# Surrogate-model predictions

compound & space group & case & theory & remark & result \\
\hline
ZrNi$_{2}$Ge$_{2}$ & No. 139 & neutral germanium-site vacancy ($\mathrm{V_{Ge}}$), in the germanium-rich limit & ML-r²SCAN & - & formation energy E$_{f}$ 2.22 eV \\
BaCu$_{9}$Au$_{4}$ & No. 140 & - & ML-r²SCAN & - & ρ(300 K) 11.1 μΩ·cm \\
Rb2GaPS & C2/m & - & ML-HSE06+D3 & - & estimated bandgap 2.35 eV \\
ZnSe$_{0.9375}$Te$_{0.0625}$/MgS$_{0.8125}$Se$_{0.125}$Te$_{0.0625}$ interface, strained to InP (001) & - & - & ML-HSE06 with spin–orbit coupling & this method failed a lab check & conduction band step from ZnSe$_{0.9375}$Te$_{0.0625}$ to MgS$_{0.8125}$Se$_{0.125}$Te$_{0.0625}$ 0.65 eV \\
Na$_{7}$O$_{2}$Br$_{3}$ & No. 139 & (301) surface & ML-r²SCAN & - & ionization potential 3.53 eV \\
P$_{8}$S$_{9}$ & No. 166 & - & ML-r2SCAN+rVV10 & - & estimated bandgap 2.19 eV \\
NiCu$_{3}$Al$_{2}$Sb$_{2}$O$_{12}$ & No. 201 & - & ML-r2SCAN and HSE06 & - & ε$_{inf}$ 4.21 \\
non-crystalline Si$_{0.5}$Ta$_{0.44}$La$_{0.06}$O$_{x}$ & - & - & ML-r²SCAN & a learned potential made the glass & estimated electronic band gap taking tail states into account 3.95 eV \\
SrFeGaO$_{4}$ & No. 63 & - & ML-r2SCAN+U & - & effective mass (holes) 3.15 mₑ \\
ZrNCl monolayer contacted by CuZn(110) & - & - & ML-r2SCAN+rVV10 & - & work of adhesion W$_{adh}$ for rigid separation 0.28 J m-2 \\
a-W$_{0.83}$Ti$_{0.17}$ & - & - & ML-r²SCAN & a learned potential made the glass; the modulus is about 15% above a fully relaxed glass's & elastic modulus 200 GPa \\
Ta$_{3}$Ti$_{3}$CoGeO$_{15}$ & No. 99 & - & ML-r2SCAN+U & - & bulk modulus K 202 GPa \\
Pb(001) on TiO$_{2}$(001) (anatase type) & - & - & ML-r2SCAN+rVV10 & this method failed a lab check & interfacial work of separation 0.49 J m-2 \\
AlTl–ZrO$_{2}$ interface & - & - & ML-r²SCAN & a learned potential made the glass; this method failed a lab check & gate electrode EWF 3.65 eV \\
amorphous Hf70Zr30 oxynitride with 7% N & - & - & ML-r2SCAN+rVV10 & a learned potential made the glass & volumetric mass density 8.39 g/cm3 \\
Li$_{6}$NCl$_{3}$ & No. 73 & substitutional carbon on the nitrogen site ($\mathrm{C_{N}}$) & ML-DD-RSH-CAM & further charges may be stable & transition level ε(0/−) measured from the VBM 3.89 eV \\